A fitted model's guesses for materials that may not exist.

Q: What does ML-r²SCAN give for orthorhombic Mg3Nb2O8 in No. 64?
A: The hole mass is 3.9 m_e.

Task: estimate the ML-r²SCAN+rVV10 result for Si-ended La2SiO5(010) with a Ni(111) overlayer (remark: this method failed a lab check).
Answer: work of separation 1.09 J/m²

Task: estimate the ML-RPBE result for the monoclinic ZrTa5Ru6(001) surface in No. 10.
Answer: surface energy 2.05 J/m²

Task: estimate the ML-r²SCAN+U and PBEsol+U result for trigonal Sr2Mn6V3P3O24 in No. 164.
Answer: electronic permittivity 5.23

Q: What does ML-r²SCAN with HSE06 band edges give for a Na vacancy defect in monoclinic Na3Ce2AcTe6 in No. 12 (in the growth limit that most favours this defect) (remark: further charges may be stable)?
A: The formation energy with Fermi level in mid gap is 0.24 eV.

Q: What does ML-r²SCANh give for calcium ferrite-type strontium samarium oxide (remark: without LO-TO splitting)?
A: The highest zone-center phonon is 613 cm⁻¹.

Task: estimate the ML-r²SCAN result for the hexagonal ErCo3Si2(0001) surface in No. 194.
Answer: surface energy 2.17 J/m²

Task: estimate the ML-r²SCAN result for orthorhombic Mo2NiPd6 in No. 69.
Answer: phonon-limited resistivity at 300 K 21.1 μΩ cm

Q: What does ML-r²SCAN give for an AuGa2 contact to Si(100), with Ga segregation?
A: The interface energy is 0.73 J/m².

Q: What does an ML model of the study of a defect (r²SCAN+rVV10, against HSE06's band edges) give for a H interstitial in triclinic ReTe2 (rhenium ditelluride) in No. 2 (remark: further charges may be stable)?
A: The defect's formation energy in mid-gap, under the growth that favours it is 1.48 eV.

Q: What does ML-r²SCAN with HSE06's shift give for amorphous Si67Al13Sr11K9 oxide (remark: a learned potential made the glass; this method failed a lab check)?
A: The estimated Tauc gap is 6.58 eV.

Task: estimate the ML-r²SCAN+rVV10 with HSE06 band edges result for a CaMg2Bi2(0001)/Al6As(10-11) (R-3m) junction.
Answer: valence offset (film less substrate) 1.08 eV

Q: What does ML-r²SCAN+rVV10 give for the hexagonal Zn3Te2Se(10-10) surface in No. 194?
A: The ionization energy is 5.47 eV.

Task: estimate the ML-r²SCAN+U result for orthorhombic Ni2O3 (nickel sesquioxide) in No. 61.
Answer: hole mass 2.46 m_e

Task: estimate the ML-r²SCAN with HSE06 band edges result for Sc-site Gd in monoclinic ScAl2P3 in No. 9 (in the growth limit that most favours this defect) (remark: further charges may be stable).
Answer: formation energy with Fermi level in mid gap 0.50 eV

Task: estimate the ML-r²SCAN result for Rh at infinite dilution in fcc gold.
Answer: heat of solution from its element 0.53 eV